Surrogate-model predictions

Formula & Case & Method & Binding energy for all-neutral constituents [eV] \\
\hline
crystalline InGaZnO4, with Ga and Zn ordered in rows & Ti_Zn substitutional defect adjacent to the Na interstitial & surrogate HSE06 & -0.66 \\
α-quartz SiO2 & Sb_Si-V_Si pair & ML-HSE06 & 3.87 \\